These calculated values have been blurred a little, so none is exact.

System: Al on Ga's site next to F on N's site in wurtzite GaN (P63mc); functional: approximate r2SCAN; E_rel (lowest found at r = 3.23 Å, q = +2, zero at the nearest pair): -0.1 eV.
As for a Li–Li defect pair (Li(i)–Li(Ga)) in monoclinic Ga2O3, the (+/0) donor level above the valence band with approximate HSE06 comes out at 0.75 eV.
For reference, the approximate dielectric-dependent hybrid + SOC CBO (PbTiO3 relative to LaAl0.75Sc0.25O3) for the LaAl0.75Sc0.25O3/PbTiO3 interface, coherently strained to (001)-oriented PbTiO3 (remark: this method failed a lab check: barrier for electrons) is -2.64 eV.
For the ΔE_seg (Si0.75Ge0.25 bulk → interface) for substitutional Ga on Ge or Si sites at the Si/Si0.75Ge0.25(001) heterointerface (1.66×10¹⁴ per cm²) (remark: the alloy is an ordered stand-in), the approximate HSE06 value is 0.02 eV.
Here the (2-/3-) triple acceptor level above the valence band for an oxygen–aluminum divacancy (V(O)–V(Al)) in rhombohedral perovskite AlLaO3 is given by approximate HSE06 as 4.9 eV.
As for a Sc–Nb defect pair (Sc(Ti)–Nb(Ti)) in antiferrodistortive TiSrO3 (remark: sensitive to the host's soft mode; the perfect host can distort, which the reference lacks), the binding energy E_b for neutral pair from neutral constituents (positive means attraction) with approximate HSE06 comes out at about 3.18 eV.
Within the approximate HSE06 approximation, the binding energy E_b for Al(Ga) (q = 0) + As(N) (q = +1) ⇌ (Al(Ga)–As(N)) (q = +1) (positive means attraction) for Al on Ga's site next to As on N's site in wurtzite GaN (P63mc) takes the value about -0.1 eV.
Modelling In0.5Al0.5As on (001) In0.5Ga0.5As with Te substitution for As at the interface (1.44×10¹⁴ per cm²) with approximate r2SCAN, one finds that the energy change on moving the impurity from the interior of In0.5Ga0.5As to the interior of In0.5Al0.5As is about 0.45 eV.
As for a H–Y defect pair (H(i)–Y(Al)) in w-AlN, the (+/-) transition level above the valence band with approximate PBE0 comes out at 3.45 eV.
System: the Al0.625Ga0.375As0.25P0.75/GaP interface, coherently strained to (110)-oriented GaP; functional: approximate HSE06 + SOC; CBO (GaP relative to Al0.625Ga0.375As0.25P0.75): 0.32 eV.
As for vanadium migration by the vacancy mechanism in Ag (Fm-3m, fcc, on Ag's site, paired with a vacancy of Ag), the 3D migration energy barrier E_m with approximate r2SCAN comes out at 0.6 eV.
For the ΔE_seg (GaAs bulk → interface) for Ge incorporated on Al or Ga sites at the Al0.5Ga0.5As/GaAs(001) heterojunction interface (1.56×10¹⁴ per cm²), the approximate r2SCAN value is 0.0 eV.
The approximate r2SCAN value of the ΔE_seg (Si0.75Ge0.25 bulk → interface) for Pb in place of Ge or Si at the interface of Si0.75Ge0.25 on Si(001) (1.69×10¹⁴ per cm²) (remark: the alloy is an ordered stand-in) is 0.03 eV.
If approximate HSE06 is used for As migration by the vacancy mechanism in InP (F-43m, zinc-blende, on P's site, paired with a vacancy of P, charge -1), the resulting highest TS energy among impurity hops is about 2.2 eV.
In the case of Ag-vacancy-assisted migration of Ag-site Au in fcc Ag, the vacancy–solute binding energy (positive values indicate attraction) from approximate r2SCAN is about 0.1 eV.
The approximate HSE06 functional places the relative energy E_rel on an interior Si lattice site (main interface site taken as zero) for a substitutional Tl impurity (Ge or Si site) at the Si0.75Ge0.25-on-Si(110) interface (1.19×10¹⁴ per cm²) (remark: the alloy is an ordered stand-in) at 0.1 eV.
For the W_sep for cubic TiC (100) deposited on tetragonal CuBSe2 (110) (remark: this method failed a lab check: work of separation), the approximate r2SCAN+rVV10 value is 0.56 J m-2.
For the S-doped Ir Σ13(320) boundary (dopant on the loose substitutional site), approximate r2SCAN gives the segregation energy normalised per defect as -2.68 eV.
